Surrogate-model predictions

Pm-3m YPt3(100) on F-43m GaAs(100) was studied in ML-predicted r2SCAN+rVV10 (remark: this method failed a lab check: work of separation), where its work of separation equals 3.43 J/m². Within ML-predicted r2SCAN+rVV10, the interface between CuAu(101) and ReO3(110) (remark: this method has passed no lab check, and failed one on pairs that react) is found to have a work of separation of 0.56 J/m².